Surrogate-model predictions

Calculations on a cubic SrHg(100)/tetragonal Ni₃P(110) stack with ML-r²SCAN+rVV10 yield a work of separation per unit area of 2.23 J/m2.
With ML-r²SCAN+rVV10, we obtain for a L10 MnPt(001)/orthorhombic Pd₇Se₄(010) stack a work of separation per unit area of 3.21 J/m2.